# Neural-network predictions for materials that may not exist

ML-r2SCAN on a learned potential's paths run on Ni (nickel), v_Ni migration, path: the easiest finished: migration barrier = 1.19 eV
ML-HSE06 on a learned potential's paths run on BeB2O4 (Pmn21), Be migration by the vacancy mechanism, charge: 2, path: the easiest finished: migration barrier = 1.55 eV
ML-r2SCAN on a learned potential's paths run on W3Se4 (R-3, #148), v_Se migration, path: the easiest finished: migration barrier = 1.63 eV
ML-r2SCAN on a learned potential's paths run on SnMgAs2 (I-42d, #122), interstitial magnesium (Mg_i) diffusion, ion charge: 2, path: the easiest finished: migration barrier = 0.71 eV
ML-r2SCAN on a learned potential's paths run on CrMg3Y6LaGe3 (F-43m, #216), v_Ge migration, path: the easiest finished: migration barrier = 2.04 eV
ML-r2SCAN+U on a learned potential's paths run on MnCaF4 (I4/mcm, #140), v_F migration, ion charge: -1, path: the easiest finished: migration barrier = 0.18 eV
ML-r2SCAN+rVV10 on a learned potential's paths run on Cd4Te3Se (P4_2/nmc, #137), interstitial selenium (Se_i) diffusion, path: the easiest finished: migration barrier = 0.45 eV
ML-r2SCAN on a learned potential's paths run on GaTi2C (P6_3/mmc, #194), v_Ti migration, path: the easiest finished: migration barrier = 3.31 eV
ML-r2SCAN+U on a learned potential's paths run on BaCoP2O8 (R-3, #148), interstitial oxygen (O_i) diffusion, ion charge: -2, path: the easiest finished: migration barrier = 1.00 eV
ML-r2SCAN on a learned potential's paths run on CaS (calcium sulphide) (Fm-3m, #225), interstitial calcium (Ca_i) diffusion, ion charge: 2, path: the easiest finished: migration barrier = 0.98 eV
ML-r2SCAN on a learned potential's paths run on URb2O2S2 (C2/m, #12), v_O migration, ion charge: -2, path: the easiest finished: migration barrier = 0.73 eV
ML-HSE06 on a learned potential's paths run on Pm2TeO6 (Aea2, #41), v_O migration, ion charge: -2, path: the easiest finished: migration barrier = 0.74 eV
ML-r2SCAN on a learned potential's paths run on SnInNb6 (Amm2, #38), v_In migration, path: the easiest finished: migration barrier = 1.50 eV
ML-r2SCAN+U on a learned potential's paths run on Li2TiO3 (lithium metatitanate) (Fddd, #70), v_O migration, ion charge: -2, path: the easiest finished: migration barrier = 0.80 eV
ML-r2SCAN on a learned potential's paths run on Ba5Ti3Ge3O (C2/m), O migration by the interstitial mechanism, path: the easiest finished: migration barrier = 1.12 eV
ML-r2SCAN on a learned potential's paths run on Sn3Mn5As4 (P4/mbm, #127), interstitial tin (Sn_i) diffusion, path: the easiest finished: migration barrier = 0.36 eV
ML-r2SCAN on a learned potential's paths run on Cr3Y5 (P6_3/mcm, #193), v_Y migration, path: the easiest finished: migration barrier = 0.60 eV
ML-r2SCAN on a learned potential's paths run on GaNbN2 (P3m1), Nb migration by the interstitial mechanism, charge: 3, path: the easiest finished: migration barrier = 1.21 eV
ML-HSE06 on a learned potential's paths run on InGaP2 (P-4m2), Ga migration by the interstitial mechanism, charge: 3, path: the easiest finished: migration barrier = 1.13 eV
ML-r2SCAN on a learned potential's paths run on MoPd2 (P63/mmc), Pd migration by the interstitial mechanism, path: the easiest finished: migration barrier = 0.36 eV
ML-r2SCAN on a learned potential's paths run on Ca2HgO3 (R-3m, #166), v_Ca migration, ion charge: 2, path: the easiest finished: migration barrier = 1.26 eV
ML-r2SCAN on a learned potential's paths run on Pd3IrCo3Ca (Pm-3m, #221), v_Ca migration, path: the easiest finished: migration barrier = 0.89 eV
ML-HSE06 on a learned potential's paths run on Ba2SiO4 (barium orthosilicate) (I4/mmm, #139), v_Ba migration, ion charge: 2, path: the easiest finished: migration barrier = 1.76 eV
ML-HSE06 on a learned potential's paths run on ZnCd7Te8 (F-43m, #216), v_Zn migration, ion charge: 1, path: the easiest finished: migration barrier = 1.41 eV